Rough figures, taken from calculations and perturbed at random

monoclinic HfO2, vacancy–Lu complex (VO–LuHf)
functional: approximate HSE06 hybrid DFT
binding energy (positive if they attract) (Lu_Hf(-1) + v_O(+2) → Lu_Hf–v_O(+1)): 0.51 eV

ZnGaInO4 (P2/m, No. 10), vacancy–Al complex (VIn–AlZn), an ordered alloy
functional: approximate HSE06 hybrid DFT
remark: Al_Zn–v_In can rearrange into a lower defect
binding energy (positive if they attract) (Al_Zn(+1) + v_In(-3) → Al_Zn–v_In(-2)): 1.18 eV

zincblende GaAs, vacancy–Zn complex (VGa–ZnGa)
functional: approximate HSE06 hybrid DFT
remark: Zn_Ga–v_Ga can rearrange into a lower defect; v_Ga can rearrange into a lower defect
binding energy (positive if they attract) (Zn_Ga(-1) + v_Ga(-2) → Zn_Ga–v_Ga(-3)): -0.74 eV

monoclinic ZrO2 (P21/c), Al on Zr's site next to interstitial H
functional: approximate HSE06 hybrid DFT
binding energy (positive if they attract) (between neutral defects): 5.13 eV

alpha-SnO (P4/nmm), vacancy of Sn next to interstitial H
functional: approximate HSE06 hybrid DFT
binding energy (positive if they attract) (Fermi level at the valence band's top): 1.38 eV

cubic CdTe, vacancy–Br complex (VCd–BrTe)
functional: approximate HSE06 hybrid DFT
binding energy (positive if they attract) (Br_Te(+1) + v_Cd(-2) → Br_Te–v_Cd(-1)): 0.79 eV

ordered Hf0.5Zr0.5O2 (Pc, No. 7), Mg–Ga complex (MgHf–GaHf), an ordered alloy
functional: approximate HSE06 hybrid DFT
remark: some electrons of Ga_Hf–Mg_Hf(-5) may be the host's own; Ga_Hf–Mg_Hf(-5) may not be converged; the host may rearrange around Ga_Hf–Mg_Hf(-5); some electrons of Ga_Hf(-3) may be the host's own; the host may rearrange around Ga_Hf(-3)
binding energy (positive if they attract) (Fermi level at the conduction band's bottom): -0.86 eV

zincblende SiC, H–B complex (H_{i}–B_{C})
functional: approximate HSE06 hybrid DFT
binding energy (positive if they attract) (B_C(-1) + H_i(+1) → B_C–H_i(0)): 1.95 eV

rhombohedral AlLaO3, vacancy–N complex (VLa–NO)
functional: approximate HSE06 hybrid DFT
binding energy (positive if they attract) (N_O(0) + v_La(-3) → N_O–v_La(-3)): 0.41 eV

θ-Al2O3 (C2/m), Mg on Al's site next to interstitial H
functional: approximate HSE06 hybrid DFT
binding energy (positive if they attract) (Mg_Al(0) + H_i(+1) → Mg_Al–H_i(+1)): 0.94 eV

beta-Ga2O3 (C2/m, No. 12), vacancy–Al complex (VGa–AlGa)
functional: approximate HSE06 hybrid DFT
remark: Al_Ga–v_Ga(+1) can rearrange into a lower defect; Al_Ga–v_Ga can rearrange into a lower defect; v_Ga(+1) can rearrange into a lower defect; the host may rearrange around v_Ga(+1); v_Ga can rearrange into a lower defect
binding energy (positive if they attract) (Al_Ga(0) + v_Ga(+1) → Al_Ga–v_Ga(+1)): -0.93 eV

molybdenite (MoS2) (P63/mmc, No. 194), vacancy–Re complex (VS–ReMo)
functional: approximate HSE06 hybrid DFT
remark: the donor level of Re_Mo is probably too deep
binding energy (positive if they attract) (Fermi level at mid-gap): 0.94 eV

α-quartz SiO2 (P3221, No. 154), S–Ge complex (SO–GeSi)
functional: approximate HSE06 hybrid DFT
binding energy (positive if they attract) (Ge_Si(0) + S_O(0) → Ge_Si–S_O(0)): 0.73 eV

HfSiO4 (I41/amd, No. 141), H–N complex (H_{i}–N_{O})
functional: approximate HSE06 hybrid DFT
binding energy (positive if they attract) (N_O(+1) + H_i(+1) → N_O–H_i(+2)): 0.15 eV

wurtzite GaN (P63mc, No. 186), Sn–Cd complex (SnGa–CdGa)
functional: approximate HSE06 hybrid DFT
binding energy (positive if they attract) (Cd_Ga(-1) + Sn_Ga(+1) → Cd_Ga–Sn_Ga(0)): 0.64 eV

sinoite (Si2N2O), vacancy–B complex (VO–BSi)
functional: approximate HSE06 hybrid DFT
binding energy (positive if they attract) (B_Si(-1) + v_O(+2) → B_Si–v_O(+1)): 4.36 eV

Si-I, Sb–P complex (SbSi–PSi)
functional: approximate HSE06 hybrid DFT
binding energy (positive if they attract) (between neutral defects): 0.17 eV

h-BN, C–Al complex (CB–AlB)
functional: approximate HSE06 hybrid DFT
remark: some electrons of Al_B–C_B(-2) may be the host's own; the host may rearrange around Al_B–C_B(-2); some electrons of Al_B(-2) may be the host's own
binding energy (positive if they attract) (Al_B(-2) + C_B(0) → Al_B–C_B(-2)): 0.72 eV

tetragonal TiSrO3 (I4/mcm, No. 140), vacancy–La complex (VO–LaSr)
functional: approximate HSE06 hybrid DFT
remark: sensitive to the host's soft mode; the perfect host can distort, which the reference lacks
binding energy (positive if they attract) (Fermi level at the conduction band's bottom): 0.1 eV

wurtzite AlN (P63mc, No. 186), Si–Sc complex (SiAl–ScAl)
functional: approximate HSE06 hybrid DFT
binding energy (positive if they attract) (Sc_Al(0) + Si_Al(+1) → Sc_Al–Si_Al(+1)): 0.4 eV

beta-Si3N4, O–H complex (O_{i}–H_{i})
functional: approximate HSE06 hybrid DFT
binding energy (positive if they attract) (Fermi level at the valence band's top): 0.25 eV

zincblende Si0.5Ge0.5 (F-43m, No. 216), Sb–B complex (SbSi–BGe), an ordered alloy
functional: approximate HSE06 hybrid DFT
binding energy (positive if they attract) (B_Ge(-1) + Sb_Si(+1) → B_Ge–Sb_Si(0)): 0.55 eV

cassiterite (SnO2), vacancy–Nb complex (VO–NbSn)
functional: approximate HSE06 hybrid DFT
binding energy (positive if they attract) (Nb_Sn(+1) + v_O(0) → Nb_Sn–v_O(+1)): -0.63 eV

wurtzite ZnO, N–Al complex (NO–AlZn)
functional: approximate HSE06 hybrid DFT
binding energy (positive if they attract) (between neutral defects): 1.32 eV